Machine-learning estimates, not calculations

Compound  Method  Remark  Result
VRh3 (100)/BiCuS2 (001) interface  ML-predicted r²SCAN+rVV10  this method failed a lab check: work of separation  interface separation energy 2.6 J m-2
Li (110)/1T'-MoTe2 (001) interface  ML-predicted r²SCAN+rVV10  -  interface separation energy 1.34 J m-2
TmTl (111)/GeSe (100) interface  ML-predicted r²SCAN+rVV10  this method failed a lab check: work of separation  interface separation energy 1.68 J m-2
P6/mmm AlB2(0001) on I-42d ZnGeP2(101)  ML-predicted r²SCAN+rVV10  this method failed a lab check: work of separation  interface separation energy 1.54 J m-2
V2AlC (0001)/CoSb3 (110) interface  ML-predicted r²SCAN+rVV10  this method failed a lab check: work of separation  interface separation energy 3.34 J m-2
P4/nmm SnO(001) on Cmce Bi2TeO6(010)  ML-predicted r²SCAN+rVV10  -  interface separation energy 1.37 J m-2
Fm-3m InTe(110) on Pbcn Rh2O3(100)  ML-predicted r²SCAN+rVV10  this method failed a lab check: work of separation  interface separation energy 1.5 J m-2
HoTl (111)/Ti3InN (111) interface  ML-predicted r²SCAN+rVV10  -  interface separation energy 2.64 J m-2
Al (001)/brookite-structured TiO2 (110) stack  ML-predicted r²SCAN+rVV10  this method failed a lab check: a work of adhesion's change between two substrates  work of interfacial separation per unit area 1.14 J m-2
Ba2NF (01-12)/YCuO2 (10-10) interface  ML-predicted r²SCAN+rVV10  -  interface separation energy 0.55 J m-2
Ti5Se4 (100)/Ir2P (111) interface  ML-predicted r²SCAN+rVV10  -  interface separation energy 1.72 J m-2
LaZn5 (0001)/RbCl (100) interface  ML-predicted r²SCAN+rVV10  this method failed a lab check: work of separation  interface separation energy 0.46 J m-2
MgPSe3 (0001)/CaSc2O4 (100) interface  ML-predicted r²SCAN+rVV10  -  interface separation energy 0.38 J m-2
RbNdO2 (0001)/LiCl (100) interface  ML-predicted r²SCAN+rVV10  -  interface separation energy 0.23 J m-2
Fm-3m Rb2O(110) on Fm-3m BaTe(100)  ML-predicted r²SCAN+rVV10  -  interface separation energy 0.58 J m-2
Ti2O (01-11)/PtS (101) interface  ML-predicted r²SCAN+rVV10  this method failed a lab check: work of separation  interface separation energy 3.07 J m-2
Be (10-11)/Ge (111) interface  ML-predicted r²SCAN+rVV10  this method failed a lab check: work of separation  interface separation energy 2.01 J m-2
Ba2OTe (001)/monoclinic HfO2 (10-1) interface  ML-predicted r²SCAN+rVV10  -  interface separation energy 0.83 J m-2
TiAl (001)/CuAl2 (110) interface  ML-predicted r²SCAN+rVV10  -  interface separation energy 4.06 J m-2
SrMoO4 (001)/CaZnF4 (001) interface  ML-predicted r²SCAN+rVV10  -  interface separation energy 1.14 J m-2
NbTe4 (110)/Ni5Ge3 (100) interface  ML-predicted r²SCAN+rVV10  -  interface separation energy 1.69 J m-2
LaPb3 (110)/FeNi3 (110) interface  ML-predicted r²SCAN+rVV10  -  interface separation energy 2.64 J m-2
R3m InGaZnO4(11-20) on Pm-3m Sr3BiN(110)  ML-predicted r²SCAN+rVV10  -  interface separation energy 1.74 J m-2
Fm-3m ScSb(100) on I-42d MgGeAs2(110)  ML-predicted r²SCAN+rVV10  this method failed a lab check: work of separation  interface separation energy 0.84 J m-2